Approximate values from a learned model for real and hypothetical materials (not calculations)

* KLi4Mn2TlCl16 in P-1: ML-r²SCAN+U+rVV10 valence-band hole effective mass 4 m_e